Neural-network predictions for materials that may not exist (not calculations):

When a Sb atom occupying a S lattice site in rhombohedral GaS (R3̄m) (in the growth that favours it most) is calculated with ML-r²SCAN+rVV10 with HSE06 band edges (remark: further charges may be stable), the defect formation enthalpy with the Fermi energy at midgap is 0.9 eV. When a Tb atom occupying a Pb lattice site in orthorhombic Pb₅ZrTi₄O₁₅ (Cmm2) (in the growth that favours it most) is calculated with ML-r²SCAN with HSE06 band edges (remark: further charges may be stable), the defect formation enthalpy with the Fermi energy at midgap is 0.1 eV. When a F atom occupying an O lattice site in alpha-HfMo₂O₈ (in the growth that favours it most) is calculated with ML-r²SCAN+rVV10 with HSE06 band edges (remark: further charges may be stable), the defect formation enthalpy with the Fermi energy at midgap is -0.2 eV. We ran ML-r²SCAN+rVV10 with HSE06 band edges on a Sb vacancy defect in orthorhombic Pb₂Sb₂S₅ (Pnma) (in the growth that favours it most) (remark: further charges may be stable) and found that its defect formation enthalpy with the Fermi energy at midgap is 0.6 eV. We ran ML-r²SCAN+rVV10 with HSE06 band edges on S on Bi's site in Y3Ga4Bi3Se10S9 (P-3m1) (in the growth that favours it most) (remark: further charges may be stable) and found that its defect formation enthalpy with the Fermi energy at midgap is 1.4 eV. We ran ML-r²SCAN+rVV10 with HSE06 band edges on a Li atom occupying a Hg lattice site in trigonal HgSe (P3₂21) (in the growth that favours it most) (remark: further charges may be stable) and found that its defect formation enthalpy with the Fermi energy at midgap is 0.3 eV. When the H interstitial in trigonal HgS (P3₂21) is calculated with an ML model of the study of a defect (r²SCAN+rVV10, against HSE06's band edges) (remark: further charges may be stable), the defect formation energy for a midgap Fermi level, minimized over the allowed atomic chemical potentials is 1.0 eV. We ran ML-r²SCAN with HSE06 band edges on a F atom occupying an O lattice site in monoclinic TeSeO₄ (Cc) (in the growth that favours it most) (remark: further charges may be stable) and found that its defect formation enthalpy with the Fermi energy at midgap is 0.8 eV. We ran ML-r²SCAN with HSE06 band edges on a Li atom occupying a Mg lattice site in orthorhombic MgZnS₂ (Pmc2₁) (in the growth that favours it most) (remark: further charges may be stable) and found that its defect formation enthalpy with the Fermi energy at midgap is 0.0 eV. When a Pt atom occupying a Bi lattice site in orthorhombic Bi₂TeO₆ (Aea2) is calculated with an ML model of the study of a defect (r²SCAN, against HSE06's band edges) (remark: further charges may be stable), the defect formation energy for a midgap Fermi level, minimized over the allowed atomic chemical potentials is 2.4 eV. We ran ML-r²SCAN+rVV10 with HSE06 band edges on a C atom occupying a Se lattice site in triclinic ZnIn₂TeSe₃ (P1) (in the growth that favours it most) (remark: further charges may be stable) and found that its defect formation enthalpy with the Fermi energy at midgap is 4.0 eV. We ran an ML model of the study of a defect (r²SCAN+rVV10, against HSE06's band edges) on the Au interstitial in monoclinic K₃RbBe₁₀As₈ (C2) (remark: further charges may be stable) and found that its defect formation energy for a midgap Fermi level, minimized over the allowed atomic chemical potentials is 2.1 eV.